# Surrogate-model predictions

non-crystalline B–Al–O–N (33.9 at.% B, 11.3 at.% Al, 28.5 at.% O and 26.3 at.% N)
functional: ML-r2SCAN+rVV10
remark: a learned potential made the glass
average cation coordination number: 3.4

AgCo2Hf (space group P4/mmm)
functional: ML-r²SCAN
E_coh (SOC): 4.5 eV per atom